CaThN2 (space group R-3m), (10-14) surface
functional: ML-r2SCAN+rVV10
surface energy: 0.97 J/m²

Tl3PbAl7S13 (space group R3c)
functional: ML-DD-r2SCANH with spin-orbit coupling
predicted band gap: 4.09 eV

CdZnMg$_2$S$_2$O$_2$ (space group I$\bar{4}$2m, no. 121)
functional: ML-r2SCAN and r2SCAN+rVV10
static permittivity: 7.9

V$_5$TlSe$_8$ (space group Cm, no. 8)
functional: ML-r²SCAN
hole mass: 2.27 m_e

trinickel boride contact on aluminum nitride (000$\bar{1}$)
functional: ML-r2SCAN with HSE06 band edges
remark: this method failed a lab check
electron barrier: 2.47 eV

AgInTeS (space group Cc), Te vacancy, in the growth that favours it most
functional: ML-r2SCAN+rVV10 with HSE06 band edges
remark: further charges may be stable
formation energy with Fermi level in mid gap: 1.68 eV

nickel monoaluminide (110)/tantalum(V) nitride (011) (pseudobrookite structure) interface
functional: ML-r2SCAN+rVV10 with HSE06 band edges
electron barrier: 0.17 eV

1L-MoSSe (S side down) supported on vanadium diselenide
functional: ML-r2SCAN+rVV10 with HSE06 band edges
remark: this method failed a lab check
electron barrier: 0.77 eV

P$\bar{6}$m2 molybdenum monocarbide (10$\bar{1}$0)/C2/c strontium dialuminate (110) contact
functional: ML-r2SCAN+rVV10 with HSE06 band edges
remark: this method failed a lab check
electron barrier: 2.12 eV

RuMn$_2$Zn$_3$ (space group P4/mmm, no. 123), (100)-oriented surface
functional: ML-r²SCAN
work function: 3.99 eV

Pt$_3$Sn(111)/magnesium aluminate (001) (spinel structure) interface
functional: ML-r2SCAN+rVV10 with HSE06 band edges
electron barrier: 3.86 eV

Pt$_3$Ni$_7$Ga$_6$La$_8$ (space group C2/m, no. 12)
functional: ML-r²SCAN
plasma frequency: 2.46 eV

Pm-3m LaAlO3(110) on I-42m Cu2ZnGeSe4(101)
functional: ML-r2SCAN+rVV10
remark: this method failed a lab check
work of separation: 0.90 J/m²

amorphous Te-Ge-S (30 at.% Ge and 16 at.% S, balance Te)
functional: an ML model of a learned potential
density: 4.80 g/cm³

amorphous SiScON (33.6 at.% Si, 2.5 at.% Sc, 49.8 at.% O and 14.1 at.% N)
functional: ML-HSE
remark: a learned potential made the glass
predicted gap with tail states: 4.57 eV

Sc2Al2Cr3S3O (space group I4mm)
functional: ML-HSE
predicted band gap: 0.00 eV

TbNaSe$_2$ (space group R$\bar{3}$m, no. 166)
functional: ML-r2SCAN and r2SCAN+rVV10
electronic permittivity: 5.54

amorphous Sb-Se-Te (37 at.% Se and 25 at.% Te, balance Sb)
functional: ML-r2SCAN with HSE06's shift
remark: a learned potential made the glass; this method failed a lab check
predicted Tauc gap: 1.01 eV

NbZn3 on AlN(0001)
functional: ML-r2SCAN with HSE06 band edges
remark: this method failed a lab check
electron barrier: 2.60 eV

cobalt aluminide (110)/sodium tantalate (010) (orthorhombic perovskite structure) interface
functional: ML-r2SCAN+rVV10 with HSE06 band edges
electron barrier: 0.42 eV

Rb2InTcSnF14 (space group Aem2)
functional: ML-r²SCAN
energy of formation: -2.72 eV per atom

amorphous tin zinc aluminum gallium oxide (Zn/(Sn+Zn+Al+Ga) = 0.35, Al/(Sn+Zn+Al+Ga) = 0.21, Ga/(Sn+Zn+Al+Ga) = 0.06)
functional: ML-r2SCAN+rVV10
remark: a learned potential made the glass
Young's modulus: 122 GPa

SnCdSbN (space group Cc, no. 9), (10$\bar{1}$)-oriented surface
functional: ML-r2SCAN+rVV10
surface energy: 0.66 J/m²

Li2KMnH6 (space group P-3m1)
functional: ML-r²SCAN
mean electron mass: 2.22 electron masses